Estimates from a network trained on simulations for known or invented materials:

formula & space group & functional & ħω_p,min [eV] \\
\hline
GaAlBaSi2 & #164 & ML-r2SCAN meta-GGA & 1.58 \\